Estimates, from a fitted model

# ML-estimated total thermal conductivity [W m⁻¹ K⁻¹]; ML-estimated volume per atom V₀ [Å³]; ML-estimated Debye temperature θ_D [kelvin]; ML-estimated bulk modulus [gigapascals]; ML-estimated highest phonon frequency [meV]
SnSbF7: 1.24 15.51 212 19 81.2
Cs3VSe4: 0.61 38.6 121 15 45.4
Ca2VRhO6: 3.20 11.19 508 160 96.0
TaSc3O7: 2.30 11.62 562 170 111
Ho3P2H3O11: 2.65 10.80 453 120 279
CuCo0.66Sn1.34S4: 1.17 19.29 294 70 44.7
Ti0.82Nb0.272Si0.0454Al0.8626 (P4/mmm): 17.3 16.50 507 120 50.3
CdSnTe9As8: 0.70 27.8 192 38 24.8
Mg2Ge0.22Si0.78 (Fm-3m): 4.01 21.3 550 55 35.4
Ce0.1Nd0.9AlO3: 5.9 10.73 594 200 94.9
OsGe: 6.1 14.63 282 190 38.5
Ca2La2S3O2: 1.97 21.4 307 71 62.9
SrGa2S4: 2.10 23.6 290 41 51.0
Zr1.12Ir0.98Sn0.054Sb0.846: 6.4 20.2 284 160 27.7
RbY(WO4)2: 2.81 13.50 315 110 114
Cd0.9Ba0.1S: 2.43 25.2 212 57 38.4
CsLi5Mg2SiS7: 1.32 20.4 340 35 71.2
YPb: 22.8 28.1 210 60 17.1
Ti1.2Zr1.8MoN6: 5.4 11.62 526 170 107
CdSi2: 17.7 20.5 344 69 48.4
GaP0.7N0.3: 17.6 17.41 469 110 67.2
Pd3SiP7: 6.9 16.71 399 120 68.1
IO3N: 1.53 16.25 185 17 170
Sr0.9Mg0.1Te (F-43m): 2.70 35.5 204 38 21.3
BaGa2SiSe6: 0.65 26.1 220 40 55.4
Au0.495La0.055Ag0.4AlTe2: 0.80 29.2 176 45 39.7
Mn2GeN2 (P4_2/mbc): 7.2 11.42 470 130 80.6
K2LuScF8: 2.41 15.01 336 55 63.3
Si3Sb4O12: 3.57 14.48 401 44 123
Ca2.88Mn0.03Al1.9Cr0.1Fe0.09Si3O12: 6.3 10.45 798 170 123
BaFeTe2: 1.26 31.8 183 33 26.7
Y2ZnS4: 3.11 23.6 312 72 44.5